Machine-learning estimates, not calculations

According to surrogate r2SCAN+rVV10, P6/mmm YGa2(11-20) on Im-3m Nb(110) has a W_sep of 3.08 J m-2. According to surrogate r2SCAN+rVV10, Bi2Ir2O7(111) deposited on LaOF(101) (remark: this method failed a lab check: work of separation) has a W_sep of 0.99 J m-2.